compound, symmetry, method, predicted VBM–CBM gap [eV]
Sc₂Co₃Ga, #194, ML-r2SCAN, 0.00
C7H11NO8Sr, P-1, ML-r2SCAN+rVV10, 3.68